The numbers that follow are not calculations or measurements: all are machine-learned estimates of what the specified method would give. Some random noise has been added.

In the case of Pt at a site normally held by Ge and one B atom in place of a host Ge atom in adjacent positions in the SiGe lattice, the defect-pair binding energy (all species neutral, positive for attraction) from ML-predicted HSE06 is 0.2 eV.
With the ML-predicted HSE06 functional, the interstitial trapping energy (energy before capture minus energy after, neutral charge states throughout) for a cluster of three Mg substituted next to a vacancy in Ge after capturing an interstitial Nb atom works out to 2.6 eV.
The ML-predicted HSE06 attachment energy (one extra neutral interstitial joining a neutral cluster, positive if bound) for a vacancy whose nearest neighbours include four Sn in Ge after capturing Ag at an interstitial site is 1.63 eV.
The ML-predicted HSE06 prediction for the trapping energy (energy released when the neutral cluster binds one more neutral interstitial) of Si (Fd-3m) containing B at an interstitial site attached to a vacancy with four Al on neighbouring lattice sites is about 3.60 eV.
For a system consisting of SiGe, ordered as zinc blende (the real alloy is random) containing Bi substituting for Si and Fe substituting for Si as nearest neighbours, the ML-predicted HSE06 binding energy (cost of moving the two defects far apart, all species neutral) is 1.7 eV.
The ML-predicted HSE06 result for the neutral binding energy (referenced to the two isolated neutral defects, positive if pairing is favoured) of the Pt interstitial with vanadium at a site normally held by Si as its nearest neighbour in silicon is 1.10 eV.
If you need the trap binding energy (last interstitial only, all species neutral, positive if trapped) for the defect in germanium made by adding one Cl atom in an interstitial position to a vacant site bordered by three Si in substitutional positions, ML-predicted HSE06 gives 2.9 eV.
For the Cl-on-Si substitution adjacent to an extra Co atom between lattice sites in Si (Fd-3m), the binding energy (drop in energy from two distant neutral defects to one neutral pair) expected from ML-predicted HSE06 is about 1.9 eV.
The table lists the ML-predicted HSE06 pairwise binding energy for Sb substituting for Si paired with Zn occupying one Si site at nearest-neighbour distance in silicon (remark: all defects neutral) as 1.7 eV.
For the dopant-decorated vacancy Ge2B2V in Si (Fd-3m) (remark: all defects neutral), we find the ML-predicted HSE06 total binding energy to be about 2.4 eV.
For a system consisting of substitutional Zn adjacent to Hf on the Si sublattice in Si, the ML-predicted HSE06 association energy (energy released on pairing, with all species neutral) is 1.1 eV.
Note that the ML-predicted HSE06 sequential binding energy (energy with which the preformed neutral cluster holds one further neutral interstitial) for a monovacancy with three Mg substituted in its first shell in silicon with one Ta atom in an interstitial position attached is 2.5 eV.
With ML-predicted HSE06, the total binding energy (fully separated minus clustered, neutral charge states throughout) for the vacancy-centred SbB2V cluster in Ge is 1.6 eV.
If ML-predicted HSE06 is used for a complex of one La atom in place of a host Ge atom and the Fe-on-Ge substitution at nearest-neighbour separation in SiGe, ordered as zinc blende (the real alloy is random), the resulting binding energy (drop in energy from two distant neutral defects to one neutral pair) is about 1.72 eV.
